A fitted model's guesses for known or invented materials (not simulated directly)

Compound	Functional	Remark	Estimated Tauc gap [eV]
a-Al$_{0.77}$Zr$_{0.15}$Hf$_{0.08}$O$_{1.615}$	ML-r²SCAN with HSE06's shift	a learned potential made the glass; this method failed a lab check	5.63